Estimates, from a fitted model

For each compound: ML-estimated room-temperature resistivity [μΩ cm]; ML-estimated room-temperature thermal conductivity [W/(m K)]; ML-estimated enthalpy of formation from the elements [eV atom⁻¹]
SmB2Rh2C is 66, 19, -0.61
Ga3EuSi is 76, 12, -0.48
FePtO2 is 9.4, 90, -1.1
NbTiTaZrC4 is 54, 25, -0.9
ZrNdSi3 is 46.9, 19, -0.8
tetragonal TaSe4 (P4/mcc, No. 124) is 117, 5.7, -0.59
ScErSi is 109, 6.8, -0.79
Co3Cr2Sm2YbC6 is 103, 4.4, -0.31
La2ScSi2Ge4 is 53, 15, -0.69
SnLaAg is 107, 2.1, -0.64
triclinic Si7Hf8Ge (P-1, No. 2) is 46.8, 20, -0.9
Ce3As11Pt23 is 109, 7.8, -0.58
Ca0.99Ba0.01RuO3 is 215, 4.9, -2.1
Zn3Bi2 is 414, 1.8, -0.02
P6/mmm CaMn2Al9 is 84, 10, -0.22
Yb0.9Er0.1Rh2Cd is 20.2, 39, -0.53
AlPd2Pt is 12.8, 60, -0.70
Rh4Al13Sr3 is 63, 9, -0.66
Pt2Ta2HoC is 148, 8, -0.8
ZnVNbC is 44.3, 22, -0.45
cubic Be4N (Pm-3m, No. 221) is 17.5, 79, -0.38
Re3Sb7 is 142, 5.6, 0.02
LaTa2Ni4GePt is 132, 6.4, -0.55
BaFe1.86Co0.14P2 is 121, 3.4, -0.8
YNPt2Sn2 is 103, 2.9, -0.9
In2Co2Ba is 108, 4.5, -0.14
YIr6Ge4 is 107, 9, -0.51
Rh0.99Ir0.01 is 4.90, 160, 0.00
Ir0.97Te1.8O0.2 is 168, 5.2, -0.35
PrRh2Al2 is 36.7, 24, -0.9
Sb0.03Re0.97 is 27.7, 34, -0.03
Ni8N7 is 51, 32, 0.14